Machine-learning estimates, not calculations

formula & symmetry & case & functional & remark & result \\
\hline
wurtzite AlN & - & single Te atom replacing N next to an empty Al lattice site & ML-predicted HSE06 & shallow levels aren't counted & position of the +3/+2 level above the VBM 0.96 eV \\
Si-I & - & complex of a Ga_Si substitution and a strontium atom occupying a silicon site & ML-predicted HSE06 & - & association energy for Ga_Si(-1) + Sr_Si(0) → Ga_Si–Sr_Si(-1) 0.85 eV \\
4H-SiC & - & nearest-neighbor pair of Sc replacing a Si atom and a Cl_Si substitution & surrogate HSE06 & - & binding energy (positive if they attract) (Cl_Si(-1) + Sc_Si(-1) → Cl_Si–Sc_Si(-2)) 0.31 eV \\
wurtzite GaN & - & one Sc atom in place of a host Ga atom and a single Mn interstitial side by side & ML-predicted HSE06 & shallow levels aren't counted & +2/+1 ionization level above the VBM 1.63 eV \\
Hf0.5Zr0.5O2 in hafnia's polar orthorhombic form, with Hf and Zr in alternate (001) planes & - & P_Hf-Y_Hf pair & ML-predicted HSE06 & shallow levels aren't counted & transition level above valence band (+1/0) 0.66 eV \\
bixbyite Y2O3 & - & Sn on Y's site next to interstitial F & ML-predicted HSE06 & - & binding energy (positive if they attract) (Fermi level at the conduction band's bottom) -0.44 eV \\
HfO2 & Pca21 & extra H atom between lattice sites as a nearest neighbour of a single Fe interstitial & surrogate HSE06 & - & energy gain upon Fe_i(+2) + H_i(+1) → Fe_i–H_i(+3) -0.2 eV \\
α-Al2O3 & - & one P atom in place of a host O atom in the first coordination shell of Ti substituting for Al & ML-predicted HSE06 & shallow levels aren't counted & transition level above valence band (+6/+5) 0.28 eV \\
InGaZnO4 & P2/m & Ge_Ga-Mn_Ga pair, an ordered alloy & estimated HSE06 & - & reaction energy gain for Ge_Ga(+1) + Mn_Ga(+1) → Ge_Ga–Mn_Ga(+2) -0.29 eV \\
zinc-blende GaP & F-43m & oxygen on the phosphorus site next to an extra, interstitial manganese atom & estimated HSE06 & - & fixed-charge binding energy (q = 0) 1.3 eV \\
zinc-blende InP & - & Cu substituting for In next to substitutional Ga on the In sublattice & ML-HSE06 & shallow levels aren't counted & transition level above valence band (0/-1) 0.26 eV \\
rutile (TiO2) & - & nearest-neighbor pair of tellurium substituting for oxygen and phosphorus in place of one oxygen atom & ML-HSE06 & shallow levels aren't counted & +8/+7 level, VBM-referenced 0.72 eV \\
GaAs & F-43m & F_As + V_As complex [+3], zinc-blende & surrogate HSE06 & - & migration barrier 2.38 eV \\
diamond & - & vacant C site and one Cl atom in an interstitial position side by side & ML-estimated HSE06 & - & binding energy of the -2 complex 6.95 eV \\
SiO2 & - & Ga_int carrying total charge +1, α-quartz & estimated r2SCAN & - & migration energy 0.29 eV \\
wurtzite ZnO & - & nearest-neighbour pair of Hf substituting for Zn and one Li atom in an interstitial position & ML-predicted HSE06 & - & energy lowering upon pairing, Hf_Zn(+2) + Li_i(+1) → Hf_Zn–Li_i(+3) -0.93 eV \\